crystal & functional & remark & predicted bandgap with tail states [eV] \\
\hline
amorphous Al50La30Si13Sc7 oxide & ML-r²SCAN & a learned potential made the glass & 4.26 \\
amorphous Si64Mg32Ti4 oxynitride with 33% N & ML-r²SCAN & a learned potential made the glass & 2.52 \\